Estimated by a model fitted to DFT

- cubic PdCu3(110)/fcc gold(111): ML-predicted r2SCAN+rVV10 W_sep 3 J/m2
- P63/mmc PdTe(0001) on Fm-3m Pd(100): ML-predicted r2SCAN+rVV10 W_sep 2.6 J/m2
- tetragonal thorium oxytelluride (001)/cubic boron phosphide (100): ML-predicted r2SCAN+rVV10 W_sep 0.4 J/m2
- cubic rubidium fluoride (100)/matlockite-type lead fluorobromide (001): ML-predicted r2SCAN+rVV10 W_sep 0.2 J/m2
- rhombohedral LaCuO3(11-20)/hexagonal niobium gallium carbide (10-10): ML-predicted r2SCAN+rVV10 W_sep 2.9 J/m2
- P63/mmc Ho(0001) on I4/mmm Mn2Au(001): ML-predicted r2SCAN+rVV10 W_sep 3.2 J/m2
- I4/m Ti4O5(001) on Pmn21 AgCd2GaS4(100): ML-predicted r2SCAN+rVV10 (remark: this method failed a lab check: work of separation) W_sep 1.3 J/m2
- bcc molybdenum(100)/hexagonal YCu5(10-10): ML-predicted r2SCAN+rVV10 W_sep 3.8 J/m2
- Cmcm TiSi2(001) on I-42d CdSiAs2(110): ML-predicted r2SCAN+rVV10 (remark: this method failed a lab check: work of separation) W_sep 1.3 J/m2
- P-3m1 NiTe2(0001) on Pmmn Cu3Al(100): ML-predicted r2SCAN+rVV10 W_sep 1.3 J/m2
- 4H silicon carbide (0001)A/cubic zirconia(111): ML-predicted r2SCAN+rVV10 W_sep 2.2 J/m2
- L21 Co2FeAl(100)/L12 HfIr3(100): ML-predicted r2SCAN+rVV10 W_sep 6.4 J/m2